Surrogate-model predictions (not simulated directly)

* Ca4BiTe3 (Cmmm): ML-r²SCAN+rVV10 ε2^inter(2 eV) 1.03